Q: What does ML-r²SCAN give for MgNiCuAg in F-43m?
A: The absorptive part ε$_2$ of the complex permittivity for 633 nm light is 13.8.